crystal  symmetry  system  functional  remark  result
Ag2 Cl16 K2 Re2 Ti1  P3̄1c  (101̄2) surface  ML-r2SCAN+rVV10  -  surface energy 0.21 J/m2
P6₃/mmc Ti₂AlC(0001)/P4/nmm PrOBr(001)  -  -  ML-r2SCAN+rVV10 with HSE06 band edges  this method failed a lab check; 4f levels left out  electron barrier 1.19 eV
amorphous Ti₀.₉Sc₀.₁O₁.₉₅/ML MoS₂ heterojunction  -  -  ML-r2SCAN with hybrid band edges  a learned potential made the glass; this method failed a lab check  electron barrier 0.54 eV
bilayer AgCN2H3  -  -  ML-r2SCAN+rVV10  this method failed a lab check  work of separation 0.357 J/m²
ML PtSe₂/NiAl(110) interface  -  -  ML-r2SCAN+rVV10 with HSE06 band edges  this method failed a lab check  electron barrier 1.02 eV
NaSbO₃/Na₀.₅Ag₀.₅TaO₃, pseudomorphic on LaGaO₃(001)  -  -  an ML model of a dielectric-dependent hybrid + SOC  this method failed a lab check  electron barrier from the first layer into the second 1.33 eV
amorphous ZrO₂–Ir₃Lu interface  -  -  ML-r²SCAN  a learned potential made the glass  unrelaxed work of separation 3.36 J/m²
interface between Ag₃In and ZnO(101̄0)  -  -  ML-r2SCAN with HSE06 band edges  this method failed a lab check  electron barrier 0.06 eV
LiCo4RhF12  I41md  (102) surface  ML-RPBE  -  adsorption energy of H by RPBE -0.67 eV
C₁₂H₆O₄S₂  P2₁/c  -  ML-HSE  -  formation energy -0.19 eV/atom
a-W₀.₆₄Ti₀.₃₆O₁.₉₂N₀.₄₈  -  -  ML-r2SCAN+rVV10  a learned potential made the glass  Young's modulus 79 GPa
amorphous Ge65Al35 oxide  -  -  ML-HSE  a learned potential made the glass  predicted gap with tail states 4.71 eV